Estimated by a model fitted to DFT

ML-estimated HSE06 gives the vacancy-antimony pair (V_As–Sb_In) in CuAu-I ordered In₀.₅Ga₀.₅As (space group P4̄m2) (compositionally ordered alloy) an E_bind (positive = bound) for E_F at the VBM of -0.38 eV. estimated HSE06 gives S on N's site next to interstitial Cr in wurtzite AlN (space group P63mc) (remark: shallow levels aren't counted) a (+/2+) charge transition level above the VBM of 2.99 eV. estimated HSE06 predicts that the hydrogen-aluminum pair (Hᵢ–Al_O) in alpha-aluminium oxide has an E_bind (positive = bound) for (Al_O-Hᵢ)²⁺ formed from Al_O⁺ + Hᵢ⁺ of 1.08 eV. ML-estimated HSE06 predicts that vanadium at an interstitial site neighboring bromine substituting for oxygen in polar orthorhombic hafnium dioxide (space group Pca2₁) (remark: shallow levels aren't counted) has a (4-/3-) charge transition level above the VBM of 5.87 eV. estimated r2SCAN predicts that interstitial chromium (Crᵢ) diffusion in cubic yttrium aluminum garnet (space group Ia3̄d) (garnet, 2+ charge state) has a migration barrier of 0.93 eV. surrogate HSE06 gives the manganese-beryllium pair (Mnᵢ–Be_Si) in diamond cubic elemental silicon (space group Fd3̄m) an E_bind (positive = bound) for neutral defects of 3.47 eV. ML-predicted HSE06 gives the zirconium-antimony pair (Zr_In–Sb_In) in bixbyite indium sesquioxide an E_bind (positive = bound) for neutral defects of -0.62 eV. estimated HSE06 gives Nb migration by the interstitial mechanism in ZrO2 (space group P42/nmc) (tetragonal, charge +5) a migration barrier of 2.9 eV. surrogate r2SCAN predicts that interstitial arsenic (Asᵢ) diffusion in cubic zinc(II) selenide (space group F4̄3m) (zinc-blende, 1- charge state) has a migration barrier of 0.78 eV. surrogate HSE06 predicts that the lithium-carbon pair (Liᵢ–C_S) in 2H-molybdenum(IV) sulfide (space group P6₃/mmc) (remark: shallow levels aren't counted) has a (-/0) charge transition level above the VBM of 0.53 eV. estimated HSE06 gives Cu on In's site next to Ga on P's site in zinc-blende InP (space group F-43m) an E_bind (positive = bound) for (Cu_In-Ga_P)⁰ formed from Cu_In⁻ + Ga_P⁺ of 1.67 eV. ML-estimated r2SCAN predicts that vacancy-assisted diffusion of substitutional hafnium on beryllium sites in hexagonal beryllia (space group P6₃mc) (wurtzite, neutral charge state) has a migration barrier of 2.55 eV.